Machine-learning estimates, not calculations

Compound, Theory, Remark, Work of separation per unit area [J/m2]
BaNbO₃(100) deposited on tetragonal barium titanate (110), ML-estimated r2SCAN+rVV10, this method failed a lab check: work of separation, 1.9
indium(110) deposited on SrPd₂(110), ML-estimated r2SCAN+rVV10, -, 2.3